Estimated by a model fitted to DFT

Crystal, Symmetry, Case, Method, "Pair binding energy (E_F = E_v + E_g/2, energy released on pairing) [eV]"
o-HfO₂, "Pca2₁, No. 29", nitrogen dopant on an oxygen site paired with a nitrogen dopant on an oxygen site (N(O)–N(O)), ML-HSE06, -0.22